Fm-3m Ag(100) on P-3m1 Ba5Nb4O15(0001)
functional: ML-r²SCAN+rVV10
remark: this method failed a lab check
work per unit area to separate the interface into two free surfaces: 0.57 J/m²

1L ZrNCl supported on Ir(111)
functional: ML-r²SCAN+rVV10 with HSE06 band edges
remark: this method failed a lab check
electron injection barrier: 0.53 eV

a-N0.8Al0.2O2.3/GaN insulator-semiconductor interface
functional: ML-r²SCAN with hybrid band edges
remark: a learned potential made the glass; this method failed a lab check
ΔEc (N0.8Al0.2O2.3 minus GaN): 2.82 eV

orthorhombic Cu2ZnPdO4(010) slab (Cmmm), from the bulk band edges
functional: ML-HSE06
ionization potential (IP): 5.86 eV

amorphous tantalum aluminum oxynitride (Al/(Ta+Al) = 0.38, N/(N+O) = 0.2)
functional: ML-r²SCAN+rVV10
remark: a learned potential made the glass
formation energy: -2.70 eV/atom

Ba3Sr3W2N8 (R3m)
functional: ML-HSE06
estimated band-gap energy: 3.12 eV

amorphous Y37Al25Si21Sc17 oxide
functional: ML-r2SCAN
remark: a learned potential made the glass
formation energy: -3.44 eV/atom

orthorhombic CoFeO(VO4) (Pnma), (010) surface
functional: ML-r²SCAN+U
surface energy γ: 0.71 J/m²